Within ML-r2SCAN+rVV10, Ni(111) on Sn-ended Ti2SnC(0001) (211 MAX structure) (remark: this method failed a lab check) is found to have a work of separation W_sep of 3.20 J/m².
Within ML-r2SCAN+rVV10, the K(110)/Si-terminated CoSi(111) interface (remark: this method failed a lab check) is found to have a work of separation W_sep of 1.38 J/m².
Within ML-r2SCAN+rVV10, the Tl(0001)/SnO2(110) interface (remark: this method failed a lab check) is found to have a work of separation W_sep of 1.12 J/m².
Within ML-r2SCAN+rVV10, the K(110)/MoN(10−11) interface (remark: this method failed a lab check) is found to have a work of separation W_sep of 1.08 J/m².